# Predictions of a model fitted to DFT for real and hypothetical materials (not first-principles results)

CrB(010) (Cmcm)/MgAl2O4(111) (Fd-3m), fit 3
functional: ML-r²SCAN+rVV10 with HSE06 band edges
remark: this method failed a lab check
Ec − EF at the interface: 2.59 eV

Zn3Hf on an a-HfSiO4 substrate
functional: ML-r²SCAN
remark: a learned potential made the glass; this method failed a lab check
effective work function (EWF): 3.99 eV

orthorhombic Ca3PNi2Co2N4 in Cmm2
functional: ML-PBEsol
bulk modulus K: 144 GPa

HoTe in P63/mmc, Ho migration by the vacancy mechanism, path: the easiest
functional: ML-r²SCAN+rVV10 on a learned potential's paths
migration energy: 1.62 eV

tetragonal Fr2BaNb2O7 in P-421m
functional: ML-HSE06
estimated energy gap: 3.77 eV

monoclinic Nb2Tl2OsBr3Cl6 in C2/m
functional: ML-r²SCAN+rVV10
conduction-band effective mass: 7.3 m₀

orthorhombic Sc4ZnGa3 in Pmm2
functional: ML-r²SCAN
formation enthalpy: -0.60 eV/atom

Ti2IrPd2Rh in Fmmm
functional: ML-r²SCAN
rigidity modulus: 84 GPa

Nb3W on an a-ZrO2 substrate, interfacial oxygen 2 nm⁻²
functional: ML-r²SCAN
remark: a learned potential made the glass
work of separation with slabs frozen at the interface geometry: 3.59 J/m²

Ti6FeGa2 in P-62m, (10-10) surface
functional: ML-r²SCAN
surface formation energy: 1.92 J/m²

cubic Cr2CoTe4 in Fd-3m, V_{Cr}^× center, Cr-rich conditions
functional: ML-r²SCAN
formation energy E_f: 2.19 eV

Os(0001)–ZnWO4(010) interface
functional: ML-r²SCAN+rVV10 with HSE06 band edges
Ec − EF at the interface: 0.61 eV

cubic Se3Sn in Pm-3m, Se–Sn antisite pair, charge: 0
functional: ML-r²SCAN
energy required to interchange two atoms on nearby lattice sites: 0.76 eV

film of Pt2Ga3 on InAlAs2(110)
functional: ML-r²SCAN
interface energy per unit area: 0.70 J/m²

amorphous silicon tantalum oxide (Si0.53Ta0.47O2.235)
functional: an ML model of a learned potential
ρ_mass: 4.37 g/cm3

Zr2Ga in Pnma
functional: ML-r²SCAN
intrinsic resistivity at 300 K: 92 μΩ·cm